crystal & symmetry & case & theory & remark & result \\
\hline
InPa2S6 & P-3 & - & ML-DFT (r2SCAN) & - & E$_{form}$ -1.53 eV per atom \\
Ra$_{2}$SiSe$_{2}$S$_{2}$ (001) & P2$_{1}$/m & - & ML-r²SCAN+rVV10 & - & IP 4.39 eV \\
amorphous SiO$_{2}$/HfO$_{2}$ with a mixed-oxide dipole layer (50% Ce, 50% Sn) & - & - & ML-DFT (r2SCAN) & a learned potential made the glass; this method failed a lab check; the HfO2 is largely crystalline & V$_{th}$ shift -0.310 V \\
EuGaSiH & P3m1 & - & ML-DFT-PBEsol & - & bulk modulus B 62 GPa \\
calcium magnesium nitride CaMg$_{2}$N$_{2}$ & P-3m1 & Si replacing N ($\mathrm{Si_{N}}$) & ML-r²SCAN with HSE06 band edges & further charges may be stable & (-/0) acceptor level above the valence band 1.88 eV \\
Nb2Ru3Ga & P4/mmm & (001) surface & ML-DFT (r2SCAN) & - & WF 4.25 eV \\
LaAl0.75Ga0.25O3/PbTiO3 on LSAT(001) & - & - & an ML model of a dielectric-dependent hybrid + SOC & this method failed a lab check & electron barrier from LaAl$_{0.75}$Ga$_{0.25}$O$_{3}$ into PbTiO$_{3}$ -2.23 eV \\
Fm-3m CaO(100) on Fm-3m InTe(111), fit 3 & - & - & ML-r²SCAN+rVV10 & this method failed a lab check & ideal work of separation 0.56 J/m^2 \\
sodium lanthanum neptunium sulfide Na$_{3}$La$_{2}$NpS$_{6}$ & P1 & - & ML-DFT (r2SCAN) & - & electron effective mass m* 1.03 mₑ \\
Sr4Y2SbPtO11 & C2/m & Sb migration by the interstitial mechanism, charge: 2, path: the easiest & ML-r²SCAN on a learned potential's paths & - & diffusion energy barrier 1.05 eV \\
LuCo2In & Fm-3m & (110) surface & ML-DFT (r2SCAN) & - & WF 4.02 eV \\
Ta$_{2}$Mn$_{2}$Au intermetallic & Cmcm & neutral Mn-site vacancy ($\mathrm{V_{Mn}}$), under manganese-rich conditions & ML-DFT (r2SCAN) & - & E$_{form}$ 1.69 eV \\